Crystal	Symmetry	System	Theory	Remark	Result
RaZnBiH	P3	-	ML-r²SCAN	-	CBM effective mass 0.105 m_0
Cs2SnO2	P-1	-	ML-G0W0 with spin-orbit coupling	-	predicted band gap 3.14 eV
MnAu4Cu3	P21/m	-	ML-r²SCAN	-	E_f -0.10 eV atom⁻¹
Ga5As3	P63/mcm	-	ML-GGA-PBEsol	-	electron-phonon resistivity at 300 K 51 μΩ·cm
Y10Si2Ge4Te5	Fmmm	(131) slab	ML-GGA-PBEsol	-	surface energy γ 0.75 J m⁻²
junction between Cd0.8125Zn0.1875Se and AlP0.0625As0.9375 on In0.6875Ga0.3125P(001)	-	-	ML-HSE06 + spin-orbit coupling	this method failed a lab check	conduction band step from Zn0.1875Cd0.8125Se to AlAs0.9375P0.0625 0.76 eV
a-SiO2/a-HfO2 (oxide layer: 75% In + 25% Tc)	-	-	ML-r²SCAN	a learned potential made the glass; this method failed a lab check; the HfO2 is largely crystalline	ΔV_th -0.157 V
HfVSi2O7	C2	-	ML-r2SCAN+U, with HSE06's ε∞	-	static dielectric constant ε_0 8.6
AgZn3ScS5	P21	-	ML-r²SCAN	-	bulk modulus K 68 GPa
junction between Ga0.0625In0.9375As and Al0.3125In0.6875As on InAs(001)	-	-	ML-HSE06 + spin-orbit coupling	this method failed a lab check	conduction band step from In0.9375Ga0.0625As to In0.6875Al0.3125As 0.40 eV
KNb0.5Sb0.5O3/NaTa0.5Sb0.5O3 on BaHf0.25Ti0.75O3(001)	-	-	an ML model of a dielectric-dependent hybrid + spin-orbit coupling	this method failed a lab check	valence band step from NaTa0.5Sb0.5O3 to KNb0.5Sb0.5O3 0.10 eV
monoclinic MgGeO3 (110) deposited on hexagonal LiPd (10-11)	-	-	ML-r2SCAN+rVV10	this method failed a lab check	work of interfacial separation 1.51 J m⁻²